Compound  Method  Remark  Electron barrier [eV]
Si covered by N2O3  ML-r²SCAN with hybrid band edges  a learned potential made the glass; this method failed a lab check  2.05
monolayer MoTe2 covered by Zr0.6La0.4O1.8  ML-r²SCAN with hybrid band edges  a learned potential made the glass; this method failed a lab check  2.42
GaN covered by Tm0.8Ti0.2O1.6  ML-r²SCAN with hybrid band edges  a learned potential made the glass; this method failed a lab check; 4f levels left out  1.39
monolayer MoS2 covered by Lu0.6Sc0.4O1.5  ML-r²SCAN with hybrid band edges  a learned potential made the glass; this method failed a lab check  3.23
4H-SiC covered by Sm0.9Ta0.1O1.6  ML-r²SCAN with hybrid band edges  a learned potential made the glass; this method failed a lab check; 4f levels left out  -0.13
GaN covered by BTaO4  ML-r²SCAN with hybrid band edges  a learned potential made the glass; this method failed a lab check  1.72
amorphous Sn0.8Ca0.2O1.8 on 4H-SiC  ML-r²SCAN with hybrid band edges  a learned potential made the glass; this method failed a lab check  -1.77
SiGe covered by Zr0.7Ti0.3O2  ML-r²SCAN with hybrid band edges  a learned potential made the glass; this method failed a lab check  1.06